# Predictions of a model fitted to DFT for real and hypothetical materials

With ML-r²SCAN, we obtain for Mg4CuRh5 [P4/mmm] a ρλ product along the best axis of 7.2 ×10⁻¹⁶ Ω m².
With ML-r²SCAN, we obtain for AmScPt6 [P4/mmm] a ρλ product along the best axis of 10.7 ×10⁻¹⁶ Ω m².
With ML-r²SCAN, we obtain for Tb9Pt5O5 [P4/n, No. 85] a ρλ product along the best axis of 21.2 ×10⁻¹⁶ Ω m².
Calculations on Sr12Zn3Ga2As [P-1, No. 2] with ML-r²SCAN yield a ρλ product along the best axis of 52.4 ×10⁻¹⁶ Ω m².
Calculations on Mn5Co6Al [Cmmm, No. 65] with ML-r²SCAN yield a ρλ product along the best axis of 15.0 ×10⁻¹⁶ Ω m².
Calculations on ZrNb15Mo5Br3 [Cm, No. 8] with ML-r²SCAN yield a ρλ product along the best axis of 13.5 ×10⁻¹⁶ Ω m².
Calculations on CaNi2Ag [P4/mmm, No. 123] with ML-r²SCAN yield a ρλ product along the best axis of 12.3 ×10⁻¹⁶ Ω m².
Calculations on CePdAl3 [I4mm, No. 107] with ML-r²SCAN yield a ρλ product along the best axis of 16.7 ×10⁻¹⁶ Ω m².
Calculations on PtGe [P4/nmm] with ML-r²SCAN yield a ρλ product along the best axis of 15.8 ×10⁻¹⁶ Ω m².
Calculations on CaCu4As2 [R-3m, No. 166] with ML-r²SCAN yield a ρλ product along the best axis of 25.3 ×10⁻¹⁶ Ω m².
With ML-r²SCAN, we obtain for ZnNi4AgIr4 [P4/mmm, No. 123] a ρλ product along the best axis of 7.6 ×10⁻¹⁶ Ω m².
With ML-r²SCAN, we obtain for Zn4Ag8IrPt7 [Amm2, No. 38] a ρλ product along the best axis of 12.2 ×10⁻¹⁶ Ω m².
With ML-r²SCAN, we obtain for ScGa3Zn2 [P63/mmc, No. 194] a ρλ product along the best axis of 11.5 ×10⁻¹⁶ Ω m².
Calculations on In4Fe3Cu2Hg5 [P63mc, No. 186] with ML-r²SCAN yield a ρλ product along the best axis of 19.5 ×10⁻¹⁶ Ω m².
Calculations on VInPt4 [P4/mmm, No. 123] with ML-r²SCAN yield a ρλ product along the best axis of 8.4 ×10⁻¹⁶ Ω m².
With ML-r²SCAN, we obtain for Cu4Zn2GaSi5 [P-6m2] a ρλ product along the best axis of 10.9 ×10⁻¹⁶ Ω m².